Output of a DFT surrogate for materials that may not exist:

ML-DFT-r2SCAN run on Al5RhMnZr in P-6m2, no. 187 finished: ΔEf = -0.6 eV/atom
ML-r2SCAN+rVV10 run on Cd3CaNa4Br12 in P3, no. 143 finished: ΔEf = -1.5 eV/atom
ML-r2SCAN+rVV10 run on ordered KTe0.5S1.5 in P-3, no. 147 finished: ΔEf = -0.9 eV/atom
ML-DFT-r2SCAN run on Eu2Te4O11 in C2/c, no. 15 finished: ΔEf = -1.8 eV/atom
ML-OFR2 run on MnSiHg in I4mm, no. 107 finished: ΔEf = 0.1 eV/atom
ML-r2SCAN0 run on GaYO3 in P6_3cm, no. 185 finished: ΔEf = -3.0 eV/atom
ML-DFT-r2SCAN run on La2Rh3Si in R-3m finished: ΔEf = -0.9 eV/atom
ML-DFT-r2SCAN run on PtAgSr2O6 in P2_1/c, no. 14 finished: ΔEf = -1.5 eV/atom